Surrogate-model predictions

formula  symmetry  system  theory  migration barrier [eV]
3C-SiC  F-43m, no. 216  vacancy-mediated tin diffusion on the silicon sublattice, doubly negative  surrogate DFT-r2SCAN  3.7